# ML estimates

monoclinic Ca$_3$WO$_6$(001) with a tetragonal BaTe$_3$(001) overlayer, fit 3 by ML-r²SCAN+rVV10 (remark: this method failed a lab check) -> interface separation energy 0.73 J/m^2
Ca$_4$AsNbTe$_2$O$_{12}$ (P1) by ML-r²SCAN -> hole effective mass m$_h$* 2.45 m_0
SrCa$_2$SnS$_4$ (P2/m), Sb interstitial defect by an ML model of the study of a defect (r²SCAN+rVV10, against HSE06's band edges) (remark: further charges may be stable) -> defect formation energy at mid-gap under the most favorable growth conditions 2.65 eV
amorphous GaHoO$_3$/4H-SiC by ML-r²SCAN with hybrid band edges (remark: a learned potential made the glass; this method failed a lab check; 4f levels left out) -> conduction-band offset ΔE$_c$ (barrier for electrons) -0.28 eV
melt-quenched amorphous tin-phosphorus-selenium (23 at.% Sn, 16 at.% P and 61 at.% Se) by ML-r²SCAN (remark: a learned potential made the glass) -> total dielectric constant (electronic + ionic) 20.2
cubic CaTe(100)/tetragonal HfSiO$_4$(110) heterojunction by ML-r²SCAN+rVV10 with HSE06 band edges -> valence band offset ΔE$_v$ (positive if lower in HfSiO$_4$) 4.78 eV
amorphous cobalt-aluminum-boron (61 at.% Co, 31 at.% Al and 8 at.% B) by ML-r²SCAN (remark: a learned potential made the glass; the modulus is about 15% above a fully relaxed glass's) -> E 159 GPa
RbCoO$_2$ (P4/nmm) by ML-r²SCAN+U and HSE06 -> optical permittivity ε$_{opt}$ 3.65
CdC$_2$N$_2$H$_{10}$Cl$_4$ (P2$_1$/c) by ML-HSE06 -> predicted energy gap 4.68 eV
LiSrAsO4 (P61) by ML-r²SCAN -> bulk modulus K 67 GPa
BiInSe$_3$ (R3m), Sn substituting for In by ML-r²SCAN+rVV10 with HSE06 band edges (remark: further charges may be stable) -> (0/−) acceptor level above the valence band 0.81 eV
tetragonal RbK(NH2)2 (I4/mmm, tetragonal) by ML-r²SCAN+rVV10 -> predicted energy gap 2.19 eV
KNa$_2$LiH$_4$ (Cmcm) by ML-HSE06 -> predicted energy gap 4.74 eV
Hg0.625Mg0.375Te/Hg0.0625Cd0.9375Te on CdTe(001) by ML-HSE06 + SOC (remark: this method failed a lab check) -> conduction band offset ΔE$_c$ (positive if lower in Hg$_{0.625}$Mg$_{0.375}$Te) 0.34 eV
La$_2$Cr$_2$C$_3$ (C2/m), neutral vacancy on the La sublattice, La-rich by ML-r²SCAN -> defect formation enthalpy ΔH$_f$ 3.32 eV
WO$_3$ (Pnma), O self-interstitial by ML-HSE06 (remark: further charges may be stable) -> (+/0) donor level above the valence band 1.67 eV
La4Bi2W3O18 (C2/c), (22-1) surface by ML-r²SCAN -> γ$_{surf}$ 0.67 J/m^2
HfTi3ZnHg3GeSb3 (C2) by ML-r²SCAN -> Drude plasma frequency calculated with r2SCAN 2.58 eV
amorphous zirconium-tungsten-boron (78 at.% Zr, 10 at.% W and 12 at.% B) by ML-r²SCAN (remark: a learned potential made the glass) -> formation energy E$_f$ 0.04 eV atom⁻¹
Ta$_5$Si$_3$/β-Ga$_2$O$_3$(010) by ML-r²SCAN with HSE06 band edges (remark: this method failed a lab check) -> electron barrier height 0.46 eV
V$_3$Pd/Si(100), with interfacial Ca by ML-r²SCAN with HSE06 band edges (remark: this method failed a lab check) -> electron barrier height 0.34 eV
Ba2BiTaO6 (Cm) by ML-r²SCAN and HSE06 -> static dielectric constant ε$_0$ 53.7
YbYBi$_4$O$_8$F$_2$ (P-1) by ML-HSE06 -> predicted energy gap 3.75 eV
melt-quenched amorphous Al$_{28.6}$Ti$_5$Si$_{4.6}$O$_{61.9}$ by ML-r²SCAN+rVV10 (remark: a learned potential made the glass) -> E 143 GPa
amorphous Sb30Bi23Te47 by ML-r²SCAN with HSE06's shift (remark: a learned potential made the glass; this method failed a lab check) -> predicted E$_{Tauc}$ 0.65 eV
PdAgBi (P63/mmc) by ML-r²SCAN -> electrical resistivity at 300 K 23.5 μΩ cm
melt-quenched amorphous silicon-antimony-selenium-sulfur (11 at.% Si, 9 at.% Sb, 15 at.% Se and 65 at.% S) by ML-r²SCAN+D3 (remark: a learned potential made the glass) -> energy of formation -0.18 eV atom⁻¹
NdPtBa(10-10) slab (P-62m) by ML-r²SCAN -> γ$_{surf}$ 0.56 J/m^2
In$_{0.25}$Ga$_{0.75}$As/Si$_{0.5}$Ge$_{0.5}$ heterojunction grown on Si$_{0.5}$Ge$_{0.5}$(110) by ML-HSE06 + SOC (remark: this method failed a lab check) -> valence band offset ΔE$_v$ (positive if lower in Si$_{0.5}$Ge$_{0.5}$) 0.10 eV
Cu$_3$Al$_3$SiTe$_8$ (P-4) by ML-HSE06 -> predicted energy gap 1.32 eV
amorphous Al0.9Sc0.1O1.5 on monolayer WSe2 by ML-r²SCAN with hybrid band edges (remark: a learned potential made the glass; this method failed a lab check) -> conduction-band offset ΔE$_c$ (barrier for electrons) 1.49 eV
melt-quenched amorphous germanium-silicon-tellurium-selenium (37 at.% Ge, 13 at.% Si, 10 at.% Te and 40 at.% Se) by ML-r²SCAN+D3 (remark: a learned potential made the glass) -> energy of formation -0.11 eV atom⁻¹